ML-r2SCAN predicts that ScSrZn in I4mm has an estimated band-gap energy of 0.00 eV. ML-r2SCAN gives Ca3Al7NiPd4 in P3m1 an estimated band-gap energy of 0.00 eV. ML-r2SCAN gives KMg₄SbTe₃ in P3̄m1 an estimated band-gap energy of 1.75 eV. ML-r2SCAN gives BaSiF in R3̄m an estimated band-gap energy of 0.40 eV. ML-r2SCAN predicts that Pd₅As₂Ag₂ in Cmce has an estimated band-gap energy of 0.00 eV. ML-r²SCAN+rVV10 gives nickel lead chloride (NiPbCl₆) in Imm2 an estimated band-gap energy of 0.94 eV. ML-r²SCAN+rVV10 gives magnesium vanadium oxide (MgVO₃) in P3̄1c an estimated band-gap energy of 0.46 eV. ML-r2SCAN gives CaAu₅In intermetallic in I4̄m2 an estimated band-gap energy of 0.00 eV. ML-r²SCAN+D4 gives zinc molybdenum telluride (ZnMoTe₄) in P2₁/m an estimated band-gap energy of 0.00 eV. ML-r2SCAN predicts that cesium actinium molybdenum oxide (CsAcMo₂O₈) in P3̄m1 has an estimated band-gap energy of 4.88 eV. ML-r2SCAN gives ScRhIrZn in F-43m an estimated band-gap energy of 0.00 eV. ML-LDA predicts that MgZn₂Ga intermetallic in Cmcm has an estimated band-gap energy of 0.00 eV.